These notes report only estimates from a machine-learned model of what the named methods would give, not calculations or measurements. Some random noise has been added.

System: an interface holding 8.1 atoms of S per square nanometre between Au(111) and Ti-ended 211 MAX-type Ti2SC(0001) (remark: not checked against measurements); functional: ML-r2SCAN; work of separation (relaxed separated slabs minus the joined interface, per unit area, with the impurity on its preferred side): 0.3 J/m².
The predicted energy of segregation (dopant at the optimal interface site minus dopant in the semiconductor) for the CoSi/Si(111) heterointerface hosting substitutional Te on the Si site (remark: an idealized interface), using ML-r2SCAN, is -1.94 eV.
Question: For P substituting for Si at the interface between Hf2Cu (relaxed from COD 1524980) and Si(001) (remark: an idealized interface), what is the interface segregation energy (referenced to the dopant inside the semiconductor, negative if the best interface site attracts it) in ML-r2SCAN? Answer: -1.01 eV.
Next is the nearest-neighbour pair of the Fe_i defect and Li on the Ge sublattice in Ge, where ML-HSE06 puts the binding energy (energy released when two neutral defects form a neutral pair) at about 2.0 eV.
Density functional theory with ML-r2SCAN+rVV10 puts the relaxed work of separation (cost per unit area of detaching the film, with the impurity on the more favourable face) for the Li(110)-on-TaN-ended ε-Fe2N-type Ta2N(-12-11) interface carrying 0.50 ML of Zr (remark: this method has passed no lab check, and failed one on pairs that react) at 1.9 J/m².
When the first-neighbour pair formed by Ca on the Ge sublattice and H at an interstitial site in SiGe, ordered as zinc blende (the real alloy is random) is treated with ML-HSE06, the pair binding strength (energy by which the neutral pair lies below its separate neutral constituents) is 2.25 eV.
For the Pt3Sn(111)/SiO2(0001) (quartz structure) junction incorporating C at a dose of 4.9e14 cm^-2 (remark: this method failed a lab check: a work of adhesion's change between two substrates), the ML-r2SCAN+rVV10 work of separation is 0.3 J/m2.
The ML-r2SCAN+rVV10 prediction for the interfacial work of separation (both surfaces relaxed, impurity retained by the one that binds it more strongly) of CuZn(110) on rock salt-type ZrN(001) with 2.1 atoms/nm² of Cl where the two meet (remark: this method has passed no lab check, and failed one on pairs that react) is 1.0 J/m².
ML-r2SCAN | an extra Cl atom between lattice sites at the plane of contact between amorphous Al0.7Ca0.3O1.35 and SiGe3(001) (remark: an idealized interface; a learned potential made the glass) | interfacial dopant segregation energy | -3.1 eV
Within ML-HSE06, the neutral complex binding energy for interstitial Zn adjacent to one Mn atom in an interstitial position in rock-salt MgO comes to 3.4 eV.
Based on ML-r2SCAN, the dopant segregation energy (best interface site relative to the semiconductor interior, negative if the interface is preferred) for P substituting for Si at the interface that Si(110) forms with Sr (fcc) (remark: an idealized interface) is estimated at -1.7 eV.
Question: For a single Hf interstitial sitting between the amorphous La2O3 film and the Si(001) surface (remark: an idealized interface; a learned potential made the glass), what is the segregation energy per dopant atom in ML-r2SCAN? Answer: -1.5 eV.
ML-HSE06 | the 1NN complex of substitutional Y on the Be site with As at a site normally held by O in BeO | pair stabilization energy (energy saved by combining two neutral defects into a neutral complex) | 4.0 eV
The predicted relaxed work of separation for W(110)/rock salt-type CaO(110) with 6.2 atoms/nm² of Mn between film and substrate (remark: not checked against measurements), using ML-r2SCAN, is 2.7 J/m².
What does ML-HSE06 give for the pairing energy (isolated neutral defects minus neutral pair, positive if bound) of a single Cr interstitial and substitutional F on the Se site in adjacent positions in the zinc-blende ZnSe lattice? about 1.0 eV.
Property: neutral-pair binding energy (positive when the pair is more stable than its separate neutral parts); system: interstitial Mn next to Br at a site normally held by O in HfO2 (Pca21); ML-HSE06 value: 0.2 eV.
